# Neural-network predictions for real and hypothetical materials (not first-principles results)

ML-r2SCAN meta-GGA run on rhombohedral manganese titanium arsenide (MnTiAs2) (space group #166) finished: maximum local magnetic moment = 3.9 Bohr magnetons